Predictions of a model fitted to DFT for materials that may not exist (not calculations):

## orthorhombic K₂FrInAs₂ (space group Ibam, #72)
ML-r2SCAN+rVV10 results
electron effective mass along [001]: 0.15 m_0

## triclinic RbK₂InBr₆ (space group P-1, #2)
ML-r2SCAN+rVV10 results
electron effective mass along [001]: 0.7 m_0

## triclinic SrCaCd₂Ge₄P₈ (space group P-1, #2)
ML-r²SCAN results
electron effective mass along [001]: 0.4 m_0

## orthorhombic Cs₃AuAl₄ (space group Pmmn, #59)
ML-r²SCAN results
electron effective mass along [001]: 0.5 m_0